All values below are estimates from a machine-learned model of what the named method would give, not calculations or measurements. Some random noise has been added.

Next is an interstitial O atom located at the Si(001)/amorphous AlO1.29N0.14 boundary (remark: an idealized interface; a learned potential made the glass), where ML-estimated r2SCAN puts the segregation energy (negative when the best interface site is more stable than a site inside the semiconductor) at about -1.15 eV.
Modelling substitutional Te on the Ge site at the junction of Mo3Si (A15) and Ge(001) (remark: an idealized interface) with ML-estimated r2SCAN, one finds that the best-site segregation energy is -2.11 eV.
For an interstitial B atom in the interfacial region of Pt/Si(110) (remark: an idealized interface), the bulk-to-interface transfer energy (dopant energy at the best interface site minus that in the semiconductor) at the ML-estimated r2SCAN level of theory is -3.7 eV.
Note that the ML-estimated r2SCAN segregation energy (dopant energy at the best interface site minus that inside the semiconductor) for one Ag atom in an interstitial position where ErGa3 meets Ge(001) (remark: an idealized interface) is about -2.67 eV.
The table lists the ML-estimated r2SCAN segregation energy for an interface between Mo3Si and Si(110) containing Co at an interstitial site (remark: an idealized interface) as about -2.8 eV.
For the interface segregation energy (lowest-energy interface site minus semiconductor bulk site) of an interstitial Pd atom in the interfacial region of CaGe/Si(110) (remark: an idealized interface), ML-estimated r2SCAN yields about -1.9 eV.
In the case of substitutional Sb at the plane of contact between Ti5Ge3 and SiGe(110) (remark: an idealized interface), the segregation energy (energy change on moving the dopant from inside the semiconductor to its most stable interface site) from ML-estimated r2SCAN is -0.9 eV.
In the case of interstitial Li at the amorphous Mg0.8Al0.2O1.1/Si(001) interface (remark: an idealized interface; a learned potential made the glass), the interface segregation energy from ML-estimated r2SCAN is -1.42 eV.
